Estimated by a model fitted to DFT

Crystal, Symmetry, System, Theory, E_bind for (Cd_Zn-Cu_Zn)¹⁺ formed from Cd_Zn¹⁺ + Cu_Zn⁰ (positive means attraction) [eV]
wurtzite ZnO, P6₃mc, Cu-Cd pair (Cu_Zn–Cd_Zn), ML-predicted hybrid DFT (HSE06), 0.19